CaMg₄Pd₂ (101) [P4₂/mnm]; ML-r²SCAN; vacuum work function 3.37 eV
PdCu2Au9 [P4/mmm], (106) surface; ML-r²SCAN; vacuum work function 5.09 eV
PrNi₄Cd (311) [F4̄3m]; ML-r²SCAN; vacuum work function 3.63 eV
Zr4PtIr [I422], (112) surface; ML-r²SCAN; vacuum work function 3.71 eV
GaSiO₂ (0001) [P6̄m2]; ML-r²SCAN; vacuum work function 4.50 eV
NaRh6As4 [P-6m2], (0001) surface; ML-r²SCAN; vacuum work function 3.60 eV
Sr₅Ag₃ (100) [I4/mcm]; ML-r²SCAN; vacuum work function 2.64 eV
ThSc₂ (010) [Cmcm]; ML-r²SCAN; vacuum work function 3.34 eV
Rb3Nb2Cr6GaCu12 [P6/mmm], (30-31) surface; ML-r²SCAN; vacuum work function 3.06 eV
Y₂RuGa₈ (112̄0) [P6̄m2]; ML-r²SCAN; vacuum work function 4.13 eV
Ta₄Ti₂Mn₃ (107) [I4/mmm]; ML-r²SCAN; vacuum work function 4.55 eV
Sc₆RhTa₂ (101) [Pnnm]; ML-r²SCAN; vacuum work function 3.34 eV